| compound | space group | system | functional | remark | result |
|---|---|---|---|---|---|
| fluorite CaF2(110) with an orthorhombic LaCrO3(100) overlayer | - | - | ML-r²SCAN+rVV10 with HSE06 band edges | - | valence band offset ΔEv (positive if lower in CaF2) 3.88 eV |
| tetragonal Ba2PbO4(110) with a cubic RbF(100) overlayer, fit 2 | - | - | ML-r²SCAN+rVV10 with HSE06 band edges | - | valence band offset ΔEv (positive if lower in Ba2PbO4) -2.64 eV |
| nickel aluminate | #227 | - | ML-r²SCAN | - | orientation-averaged linear expansion coefficient α(300 K) 5.7 ×10⁻⁶ K⁻¹ |
| K27Si26 | #225 | - | ML-HSE06 | - | estimated bandgap energy 0.63 eV |
| amorphous Sn28Se72 (at.%) | - | - | ML-r²SCAN | a learned potential made the glass | εs 14.2 |
| Al host with Zr solute at T = 800 K | - | - | ML-r²SCAN | - | ΔG_seg at grain boundaries -0.43 eV |
| rhombohedral SrZrN2(10-14) on an orthorhombic Ag3Sn(001) substrate | - | - | ML-r²SCAN+rVV10 | this method failed a lab check | interfacial work of separation 1.13 J/m² |
| Pu(HF2)F2(011) slab | #63 | from the bulk band edges | ML-r²SCAN+U | - | ionization energy 6.17 eV |
| NaGd2GaO6 | #14 | - | ML-r²SCAN, quasi-harmonic to first order | - | average linear CTE at room temperature (r2SCAN) 10.0 ×10⁻⁶ K⁻¹ |
| junction between In0.25Ga0.75As0.75Sb0.25 and MgSe0.1875S0.8125, strained to AlAs0.625Sb0.375 (001) | - | - | ML-HSE06+SOC | this method failed a lab check | valence band offset ΔEv (positive if lower in MgS0.8125Se0.1875) 2.37 eV |
| C12H8F2P2Se2 | P-1 | - | ML-r²SCAN+rVV10 | - | me* 3.3 m₀ |
| ordered GeTe0.25S0.75 | #31 | - | ML-r²SCAN+rVV10 | - | shear modulus 21.8 GPa |
| Al host with Rh solute at T = 800 K | - | - | ML-r²SCAN | - | ΔG_seg at grain boundaries -0.51 eV |
| Mg2CaF6 | #162 | - | ML-HSE06, on the structure from r²SCAN+U | - | high-frequency dielectric constant ε∞ 1.93 |
| magnesium germanium nitride | #122 | substitutional gadolinium impurity at the magnesium site (Gd_Mg) | ML-HSE06 | further charges may be stable; 4f levels left out | (+1/0) charge transition level above the VBM 3.94 eV |
| amorphous Hf0.88Sr0.12O1.166N0.476 | - | - | ML-r²SCAN with HSE06's shift | a learned potential made the glass; this method failed a lab check | estimated Tauc gap 3.69 eV |
| Li4Fe3CoAs4 | #111 | - | ML-r²SCAN | - | B0 54 GPa |
| CuIrS2 | #12 | sulfur-on-copper antisite defect (S_Cu), in the growth that favours it most | ML-r²SCAN with HSE06 band edges | further charges may be stable | defect formation enthalpy with the Fermi energy at midgap 1.91 eV |
| Y18Sc6C3Se8S(010) slab | #14 | - | ML-r²SCAN | - | E_vac − EF 3.05 eV |
| junction between YIn0.75Al0.25O3 and NaSbO3, strained to BaTiO3 (001) | - | - | an ML model of a dielectric-dependent hybrid+SOC | this method failed a lab check | valence band offset ΔEv (positive if lower in NaSbO3) 0.63 eV |
| Ru(11-20)/ZrNCl monolayer | - | - | ML-r²SCAN+rVV10 with HSE06 band edges | this method failed a lab check | Schottky barrier Φn 0.00 eV |
| GaGe2Si4As | #160 | - | ML-r²SCAN | - | lattice contribution to the thermal conductivity at room temperature (directional average, single isotope per element, r2SCAN + BTE) 58 W/mK |
| Al host with Sn solute at T = 550 K | - | - | ML-r²SCAN | - | ΔG_seg at grain boundaries -0.67 eV |
| AgInSnSe4 | Cm | - | ML-r²SCAN+rVV10 | - | lattice contribution to the thermal conductivity at room temperature (directional average, single isotope per element, r2SCAN + BTE) 1.27 W/mK |
| Mg2Ta2O7 | #227 | - | ML-r²SCAN, quasi-harmonic to first order | - | average linear CTE at room temperature (r2SCAN) 10.3 ×10⁻⁶ K⁻¹ |
| åkermanite-type Ba2CoGe2O7 | - | Co/Ge site exchange, charge: 0 | ML-r²SCAN+U | - | site-exchange energy for two neighboring atoms 1.83 eV |
| film of B2 HoMg(110) on orthorhombic CaNb2O4(010) | - | - | ML-r²SCAN+rVV10 with HSE06 band edges | this method failed a lab check; 4f levels left out | Schottky barrier Φn 2.03 eV |
| Se3CdN | Pm-3m | (100) surface | an ML model of the study of adsorption in HSE06 (starting from r²SCAN's structures) | - | H adsorption energy (HSE06) -0.18 eV |
| Hg0.125Zn0.875S0.6875Te0.3125/Ge on Al0.9375Ga0.0625P(110) | - | - | ML-HSE06+SOC | this method failed a lab check | conduction band offset ΔEc (positive if lower in Hg0.125Zn0.875S0.6875Te0.3125) -0.16 eV |
| Pnma Cr3C2(001) on Pbcn CaTi2O6(100) | - | - | ML-r²SCAN+rVV10 | this method failed a lab check | interfacial work of separation 2.38 J/m² |
| Sr3CaAc2MgSn5O18(011) slab | #11 | - | ML-r²SCAN | - | specific surface energy 1.27 J/m² |
| Sr2SnSe3F2 | #62 | - | ML-HSE06 | - | high-frequency dielectric constant ε∞ 4.72 |